Machine-learning estimates for known or invented materials (not calculations):

Hf$_{5}$Ta$_{3}$Sb$_{3}$O$_{25}$ [Pmmm, orthorhombic], neutral V$_\text{O}$, O-rich
functional: ML-r2SCAN
ΔE$_{f}$: 3.17 eV

strontium fluoride [Fm$\bar{3}$m, cubic]
functional: ML-r2SCAN
r2SCAN high-frequency relative permittivity: 2.16

SrPt$_{2}$Ga$_{5}$(101) [Immm, orthorhombic]
functional: ML-RPBE
RPBE adsorption energy of N: 0.41 eV

monoclinic Gd$_{2}$MoO$_{6}$
functional: ML-r2SCAN0
ε$_{∞}$: 4.05

a-B$_{2}$O$_{3}$-ZnO-CaO-Al$_{2}$O$_{3}$ (molar ratio 26.7:39.7:23.3:10.3)
functional: ML-r2SCAN+rVV10
remark: a learned potential made the glass
mass density: 3.37 g/cm^3

bilayer of YPS$_{4}$
functional: ML-r2SCAN+rVV10
remark: this method failed a lab check
work of adhesion: 0.217 J/m^2

Ca$_{2}$ScInS$_{5}$ [Cmc2$_{1}$, orthorhombic]
functional: ML-r2SCAN
total (electronic + ionic) dielectric constant: 19.8

KAg$_{3}$Cd$_{2}$(001) [Cmcm, orthorhombic]
functional: ML-r2SCAN
E$_{surf}$: 0.57 J/m^2

Gd4NTe3Cl3 [P21/m], (001) surface, from the bulk band edges
functional: ML-r2SCAN
ionization energy: 5.52 eV

GaP$_{0.5}$Sb$_{0.5}$/Zn$_{0.3125}$Cd$_{0.6875}$S$_{0.9375}$Se$_{0.0625}$ heterostructure on GaP(001)
functional: ML-HSE06 with spin–orbit coupling
remark: this method failed a lab check
CBM of Zn$_{0.3125}$Cd$_{0.6875}$S$_{0.9375}$Se$_{0.0625}$ relative to GaP$_{0.5}$Sb$_{0.5}$: -0.36 eV

C$_{8}$H$_{16}$CuIN$_{2}$ [C222$_{1}$, orthorhombic]
functional: ML-r2SCAN+rVV10
effective mass of a hole (m*$_{h}$): 5.6 mₑ

MnCoB [P-1]
functional: ML-r2SCAN
formation energy per atom: -0.27 eV/atom

CsNaAs6Se8O8 [P21/c]
functional: ML-r2SCAN+rVV10
bulk modulus: 15.8 GPa

ZrSiS–single-layer Bi$_{2}$Te$_{3}$ interface
functional: ML-r2SCAN+rVV10
W$_{ad}$ (unrelaxed): 0.31 J/m^2

NaSr$_{2}$NpO$_{6}$ [P2$_{1}$/c, monoclinic]
functional: ML-r2SCAN
formation energy per atom: -2.91 eV/atom

antimony phosphate(100) [Pnma, orthorhombic], from the bulk band edges
functional: ML-r2SCAN+rVV10
ionization energy: 8.51 eV

Cmcm Pd3S(111) on Fm-3m NaCl(110)
functional: ML-r2SCAN+rVV10 with HSE06 band edges
remark: this method failed a lab check
n-type barrier height: 2.90 eV

NdFTe(0001) [P$\bar{6}$m2, hexagonal], from the bulk band edges
functional: ML-HSE06
remark: 4f levels left out
ionization energy: 4.83 eV

LiGe$_{2}$N$_{3}$ [Cmc2$_{1}$, orthorhombic], N$_\text{i}$
functional: ML-HSE06
remark: further charges may be stable
charge-state transition level (−/0) referenced to the VBM: 2.98 eV

Th$_{2}$TiS$_{6}$(0001) [P$\bar{3}$m1, trigonal]
functional: ML-r2SCAN
ionization energy: 6.63 eV

AlS [P63/mmc], As on S's site
functional: ML-DD-RSH-CAM
remark: further charges may be stable
charge-state transition level (−/0) referenced to the VBM: 1.12 eV

As2S3 [P63], S and As on each other's sites, charge: 0
functional: ML-r2SCAN+rVV10
swap energy ΔE$_{swap}$ for two nearby atoms: 1.96 eV

MoOsB3 [P-3m1]
functional: ML-r2SCAN+rVV10
bulk modulus: 339 GPa

CaNiGa4 [Cmcm], (023) surface
functional: ML-r2SCAN
E$_{ad}$ of H using r²SCAN: -0.36 eV

Y$_{4}$ThN$_{4}$(0001) [R$\bar{3}$m, rhombohedral]
functional: ML-r2SCAN
work function φ: 3.99 eV

bilayer of SnBi$_{2}$Se$_{4}$
functional: ML-r2SCAN+rVV10
remark: this method failed a lab check
work of adhesion: 0.297 J/m^2

La$_{17}$Bi$_{6}$InO$_{36}$ [P1, triclinic], neutral V$_\text{Bi}$, Bi-rich
functional: ML-r2SCAN
ΔE$_{f}$: 3.26 eV

InSi2P [Pmn21]
functional: ML-r2SCAN+D4
predicted VBM–CBM gap: 0.93 eV

ScAl$_{4}$B$_{3}$O$_{12}$ [P2/m, monoclinic]
functional: ML-r2SCANh
ε$_{∞}$: 3.12

P$\bar{3}$m1 La$_{2}$O$_{3}$ (0001)/P6$_{3}$/mmc AgAlO$_{2}$ (11$\bar{2}$0) stack
functional: ML-r2SCAN+rVV10 with HSE06 band edges
VBM of La$_{2}$O$_{3}$ relative to AgAlO$_{2}$: -0.58 eV

Ca2Mo3O8 [P-1]
functional: ML-HSE06
predicted VBM–CBM gap: 1.71 eV

single-layer WS$_{2}$ with an a-La$_{0.7}$Zn$_{0.3}$O$_{1.16}$N$_{0.13}$ overlayer
functional: ML-r2SCAN with hybrid band edges
remark: a learned potential made the glass; this method failed a lab check
CBM of La$_{0.7}$Zn$_{0.3}$O$_{1.16}$N$_{0.13}$ relative to WS$_{2}$: 2.66 eV